# Properties predicted by machine learning for materials that may not exist (not calculations)

Calculations on InAs/In0.5625Al0.3125Ga0.125As0.8125Sb0.1875 on InAs0.75P0.25(001) with ML-HSE06 + SOC (remark: this method failed a lab check) yield a valence band offset (InAs relative to In₀.₅₆₂₅Al₀.₃₁₂₅Ga₀.₁₂₅As₀.₈₁₂₅Sb₀.₁₈₇₅) of -0.03 eV.
Calculations on Si0.5Ge0.5/Al0.375Ga0.625As on GaAs(110) with ML-HSE06 + SOC (remark: this method failed a lab check) yield a valence band offset (Si₀.₅Ge₀.₅ relative to Al₀.₃₇₅Ga₀.₆₂₅As) of 0.47 eV.
With ML-HSE06 + SOC, we obtain for InAs₁₋ₓPₓ (x = 0.5625)/In₀.₃₁₂₅Al₀.₂₅Ga₀.₄₃₇₅As on a (001) InP substrate (remark: this method failed a lab check) a valence band offset (InAs₀.₄₃₇₅P₀.₅₆₂₅ relative to In₀.₃₁₂₅Al₀.₂₅Ga₀.₄₃₇₅As) of -0.10 eV.
With ML-HSE06 + SOC, we obtain for ZnₓMg₁₋ₓSe (x = 0.75)/GaAs₁₋ₓPₓ (x = 0.125) on a (001) InP substrate (remark: this method failed a lab check) a valence band offset (Zn₀.₇₅Mg₀.₂₅Se relative to GaAs₀.₈₇₅P₀.₁₂₅) of -1.13 eV.
With ML-HSE06 + SOC, we obtain for AlₓGa₁₋ₓP (x = 0.5625)/In₀.₃₁₂₅Al₀.₁₂₅Ga₀.₅₆₂₅P on a (001) GaAs substrate (remark: this method failed a lab check) a valence band offset (Al₀.₅₆₂₅Ga₀.₄₃₇₅P relative to In₀.₃₁₂₅Al₀.₁₂₅Ga₀.₅₆₂₅P) of -0.14 eV.
With ML-HSE06 + SOC, we obtain for InₓAl₁₋ₓP (x = 0.625)/Al₀.₃₁₂₅Ga₀.₆₈₇₅As₀.₈₁₂₅Sb₀.₁₈₇₅ on a (001) InP substrate (remark: this method failed a lab check) a valence band offset (In₀.₆₂₅Al₀.₃₇₅P relative to Al₀.₃₁₂₅Ga₀.₆₈₇₅As₀.₈₁₂₅Sb₀.₁₈₇₅) of -0.64 eV.
With ML-HSE06 + SOC, we obtain for In₀.₄₃₇₅Ga₀.₅₆₂₅As₀.₅₆₂₅P₀.₄₃₇₅/GaAs on a (001) InP substrate (remark: this method failed a lab check) a valence band offset (In₀.₄₃₇₅Ga₀.₅₆₂₅As₀.₅₆₂₅P₀.₄₃₇₅ relative to GaAs) of -0.24 eV.
With ML-HSE06 + SOC, we obtain for AlₓGa₁₋ₓAs (x = 0.9375)/InₓGa₁₋ₓSb (x = 0.25) on a (001) GaSb substrate (remark: this method failed a lab check) a valence band offset (Al₀.₉₃₇₅Ga₀.₀₆₂₅As relative to In₀.₂₅Ga₀.₇₅Sb) of -0.88 eV.
With ML-HSE06 + SOC, we obtain for InₓGa₁₋ₓAs (x = 0.5)/AlAs₁₋ₓSbₓ (x = 0.4375) on a (001) GaAs₀.₉₃₇₅P₀.₀₆₂₅ substrate (remark: this method failed a lab check) a valence band offset (In₀.₅Ga₀.₅As relative to AlAs₀.₅₆₂₅Sb₀.₄₃₇₅) of 0.00 eV.
Calculations on In₀.₅₆₂₅Al₀.₃₁₂₅Ga₀.₁₂₅As/InₓGa₁₋ₓAs (x = 0.3125) on a (001) InP substrate with ML-HSE06 + SOC (remark: this method failed a lab check) yield a valence band offset (In₀.₅₆₂₅Al₀.₃₁₂₅Ga₀.₁₂₅As relative to In₀.₃₁₂₅Ga₀.₆₈₇₅As) of -0.23 eV.
Calculations on ZnS0.1875Se0.8125/AlAs0.875P0.125 on GaAs(001) with ML-HSE06 + SOC (remark: this method failed a lab check) yield a valence band offset (ZnS₀.₁₈₇₅Se₀.₈₁₂₅ relative to AlAs₀.₈₇₅P₀.₁₂₅) of -0.47 eV.
Calculations on Si₁₋ₓGeₓ (x = 0.125)/Si₁₋ₓGeₓ (x = 0.59375) on a (001) Si substrate with ML-HSE06 + SOC (remark: this method failed a lab check) yield a valence band offset (Si₀.₈₇₅Ge₀.₁₂₅ relative to Si₀.₄₀₆₂₅Ge₀.₅₉₃₇₅) of -0.49 eV.
With ML-HSE06 + SOC, we obtain for Al0.4375Ga0.5625As0.5P0.5/AlSb on InAs(001) (remark: this method failed a lab check) a valence band offset (Al₀.₄₃₇₅Ga₀.₅₆₂₅As₀.₅P₀.₅ relative to AlSb) of -0.21 eV.
With ML-HSE06 + SOC, we obtain for MgSe₁₋ₓTeₓ (x = 0.25)/Hg₀.₂₅Zn₀.₂₅Cd₀.₀₆₂₅Mg₀.₄₃₇₅Se on a (001) AlAs₀.₂₅Sb₀.₇₅ substrate (remark: this method failed a lab check) a valence band offset (MgSe₀.₇₅Te₀.₂₅ relative to Hg₀.₂₅Zn₀.₂₅Cd₀.₀₆₂₅Mg₀.₄₃₇₅Se) of -0.14 eV.
Calculations on In₀.₄₃₇₅Al₀.₃₁₂₅Ga₀.₂₅P/GaAs₁₋ₓPₓ (x = 0.25) on a (001) GaAs substrate with ML-HSE06 + SOC (remark: this method failed a lab check) yield a valence band offset (In₀.₄₃₇₅Al₀.₃₁₂₅Ga₀.₂₅P relative to GaAs₀.₇₅P₀.₂₅) of -0.58 eV.
With ML-HSE06 + SOC, we obtain for GaAs₁₋ₓSbₓ (x = 0.25)/InAs₁₋ₓPₓ (x = 0.375) on a (001) InP substrate (remark: this method failed a lab check) a valence band offset (GaAs₀.₇₅Sb₀.₂₅ relative to InAs₀.₆₂₅P₀.₃₇₅) of 0.35 eV.